Surrogate-model predictions

LiZn(110) (Fd-3m) grown on Cr(100) (Im-3m) was studied in ML-estimated r2SCAN+rVV10, where its separation work equals 2.03 J/m2.
Within ML-estimated r2SCAN+rVV10, P42/mnm IrO2(110) on Fm-3m SrS(100) (remark: this method failed a lab check: work of separation) is found to have a separation work of 1.04 J/m2.
Within ML-estimated r2SCAN+rVV10, Ni(111) (Fm-3m) grown on SrF2(110) (Fm-3m) (remark: this method failed a lab check: work of separation) is found to have a separation work of 0.56 J/m2.
CaGeN2(110) (I-42d) grown on MgTe(10-10) (P63mc) was studied in ML-estimated r2SCAN+rVV10, where its separation work equals 0.68 J/m2.